Neither calculated nor measured, every value below is a machine-learned model's estimate of what the named method would find. Some random noise has been added.

Estimated binding energy (energy released when two neutral defects form a neutral pair) for a complex of the Ag_i defect and Au on a host lattice site at nearest-neighbour separation in silicon (ML-HSE06): 1.3 eV.
We consider Au(001) on α-MoB-type WB(112) with 1/4 ML of Mg between them (remark: not checked against measurements), for which the ML-r2SCAN film-substrate work of separation (including relaxation, with the impurity remaining on the surface where it is more stable) is 1.72 J/m2.
For a defect pair in MoS2 (P63/mmc) with one Pd atom in place of a host Mo atom next to Mn at a site normally held by Mo, ML-HSE06 gives the defect-pair binding energy (all species neutral, positive for attraction) as 0.70 eV.
The value we adopt for the ML-HSE06 defect-pair binding energy (all species neutral, positive for attraction) of the Cu adatom and an added H atom on top of the layer on neighbouring sites in monolayer WS2 is 2.00 eV.
Density functional theory with ML-r2SCAN puts the relaxed separation work (lower of the values for leaving the impurity on the film or on the substrate) for the Pt(111)/Li2O(111) (antifluorite structure) boundary decorated with an amount of Cl equivalent to 1/3 ML (remark: not checked against measurements) at 0.3 J/m2.
According to ML-HSE06, the neutral binding energy (referenced to the two isolated neutral defects, positive if pairing is favoured) for a defect pair in ZnO with a single Cl atom replacing O next to an interstitial Hf atom equals -1.08 eV.
[ML-r2SCAN] The segregation energy (negative when the best interface site is more stable than a site inside the semiconductor) for the Mo3Ge/Si(110) interface with Ga occupying one Si site (remark: an idealized interface) is -0.9 eV.
For the Bi(0001)-on-Ta-ended aluminium diboride-type TaB2(0001) interface carrying O at 11.3 atoms per nm² (remark: this method has passed no lab check, and failed one on pairs that react), the film-substrate work of separation (including relaxation, with the impurity remaining on the surface where it is more stable) at the ML-r2SCAN+rVV10 level of theory is 0.4 J/m2.
This section concerns the B_Ge substitutional defect at the Ge(001) face beneath a layer of amorphous Lu0.8Nb0.2O1.7 (remark: an idealized interface; a learned potential made the glass), whose bulk-to-interface segregation energy in ML-r2SCAN is -1.8 eV.
The interface segregation energy for the Zr_i defect sitting between the TaPt2 film and the Si(001) surface (remark: an idealized interface), according to ML-r2SCAN, is about -2.31 eV.
What does ML-HSE06 give for the pair binding energy (energy of the isolated neutral defects minus that of the neutral pair) of Au occupying one Mo site immediately neighbouring the Se vacancy in monolayer MoSe2? 2.3 eV.
